Estimates, from a fitted model

Each compound, then its ML-estimated band gap [eV]
AuCa6F13H6S4 | 3.2
BaHgS10SiY4 | 2.6
Sr2Zr4O9F2 | 5.0
YHo4In3S12 (yttrium holmium indium sulfide) | 2.0
Si0.6Ge0.4O2 | 7.1
Ba2Gd0.92Tm0.08InTe5 | 1.4
NaYbAs2Se5.5Te0.5 | 1.0
Al0.98Ga0.02N (aluminum gallium nitride) | 6.0
EuSe0.01S0.99 | 1.7
Na0.05K0.95GaTe2.04 (sodium potassium gallium telluride) | 1.6
CoV2BiO8 (cobalt vanadium bismuth oxide) | 1.5
Al4SnC4 (aluminum tin carbide) | 1.9
CsCl0.2Br0.8 | 7.1
Al2Se1.7Te1.3 | 2.7
C6Li2O13 | 6.6
La3Zn15P13 | 0.53
Ca3Fe2O6 (calcium iron oxide) | 2.2
Rb4HgCl6 [R-3c] | 4.3
Co4O11P2 | 1.6
TlBiTeS | 0.18
KFe5O8 (potassium iron oxide) | 2.0
CsCdHg3AsS6 | 2.3
Zr0.22Ta1.78N3.03O0.12 | 1.7
I12Pb3Rb4Se | 1.6